monoclinic C6H4ClNO3 (space group P2_1/c, #14)
functional: ML-r²SCAN + spin-orbit coupling
valence-band spin-splitting coefficient α: 0.000 eV Å

orthorhombic Cs2Ca3O4 (space group Fmmm, #69)
functional: ML-r²SCAN + spin-orbit coupling
valence-band spin-splitting coefficient α: 0.000 eV Å

tetragonal Ca3MgO4 (space group P4/mmm, #123)
functional: ML-r²SCAN + spin-orbit coupling
valence-band spin-splitting coefficient α: 0.000 eV Å

triclinic O18H14As4 (space group P-1, #2)
functional: ML-r²SCAN + spin-orbit coupling
valence-band spin-splitting coefficient α: 0.000 eV Å

monoclinic ScNbO4 (space group C2/m, #12)
functional: ML-r²SCAN + spin-orbit coupling
valence-band spin-splitting coefficient α: 0.000 eV Å

monoclinic Rb3Ca2Y9In12Cu6Te38 (space group C2/m, #12)
functional: ML-r²SCAN + spin-orbit coupling
valence-band spin-splitting coefficient α: 0.000 eV Å

orthorhombic Te6O11Br2 (space group Cmcm, #63)
functional: ML-r²SCAN + spin-orbit coupling
valence-band spin-splitting coefficient α: 0.000 eV Å

trigonal Ba2ZrPuO6 (space group P3m1, #156)
functional: ML-r²SCAN + spin-orbit coupling
valence-band spin-splitting coefficient α: 0.103 eV Å

orthorhombic Ag3TeBr (space group Cmcm, #63)
functional: ML-r²SCAN + spin-orbit coupling
valence-band spin-splitting coefficient α: 0.000 eV Å

cubic FrBr (space group Pm-3m, #221)
functional: ML-r²SCAN + spin-orbit coupling
valence-band spin-splitting coefficient α: 0.000 eV Å

monoclinic Ni2LaV3O11 (space group P2_1/c, #14)
functional: ML-r²SCAN + spin-orbit coupling
valence-band spin-splitting coefficient α: 0.000 eV Å

Zn3Ga2Te3S3 (space group P63mc)
functional: ML-r²SCAN + spin-orbit coupling
valence-band spin-splitting coefficient α: 0.217 eV Å